A fitted model's guesses for real and hypothetical materials (not first-principles results)

We ran ML-DFT (r2SCAN) on Tb3Ni6Sn2 in Im-3m and found that its resistivity ρ at 300 K is 113 micro-ohm cm.

When Co1 Ge1 Mn2 in P4/nmm is calculated with ML-r2SCAN+rVV10, the K_0 is 118 GPa.

When the NiTa/a-HfSiO4 interface, interfacial oxygen 4.5 nm⁻² is calculated with ML-DFT (r2SCAN) (remark: a learned potential made the glass; this method failed a lab check), the effective work function (EWF) is 4.63 eV.

When Ga2 La1 Y3 in P6/mmm is calculated with ML-DFT (r2SCAN), the K_0 is 53 GPa.

We ran ML-HSE06+SOC on the junction between HgCdS (Hg fraction 0.0625) and GaP, pseudomorphic on Hg0.0625Cd0.9375S(001) (remark: this method failed a lab check) and found that its conduction-band offset (GaP minus Hg0.0625Cd0.9375S) is 0.47 eV.

When the (10-1) surface of MnZrO4 in P21/c (from the bulk band edges) is calculated with ML-r2SCAN+U, the valence band maximum below the vacuum level is 7.41 eV.

When R-3c PrAlO3(11-20) on F-43m AlP(111)A is calculated with ML-r2SCAN+rVV10 with HSE06 band edges (remark: 4f levels left out), the valence-band offset (PrAlO3 minus AlP) is -3.05 eV.

When Ca1 Cd3 Pd2 in P6/mmm is calculated with ML-DFT (r2SCAN), the predicted band-gap energy is 0.00 eV.

When Cr1 Ni1 Sb1 in F-43m is calculated with ML-DFT (PBEsol), the resistivity ρ at 300 K is 27.5 micro-ohm cm.

When the (11-24) surface of CaAl2P2 in P63/mmc (from the bulk band edges) is calculated with ML-hybrid DFT (HSE06), the valence band maximum below the vacuum level is 3.62 eV.

We ran ML-r2SCAN+rVV10 with HSE06 band edges on the Cu(100)/1L GeS junction (remark: this method failed a lab check) and found that its E_c − E_F at the interface is 0.87 eV.

We ran ML-DFT (r2SCAN) on Rh3 Zn4 in I4/mmm and found that its shear modulus G is 70 GPa.

When CsSc2AgSe4 in C2/m is calculated with ML-r2SCAN+rVV10, the shear modulus G is 23.6 GPa.

When a phosphorus monovacancy in Ba4 Ge1 P4 in P42/nmc is calculated with ML-hybrid DFT (HSE06) (remark: further charges may be stable), the E(+/0) - E_VBM is 0.86 eV.

When non-crystalline Zr–P–O (21.9 at.% Zr, 9.8 at.% P and 68.3 at.% O) is calculated with ML-DFT (r2SCAN) (remark: a learned potential made the glass), the static k value is 15.0.

When Br4 Mg1 Na2 in I-4m2 is calculated with ML-r2SCAN and r2SCAN+rVV10, the static dielectric constant is 6.7.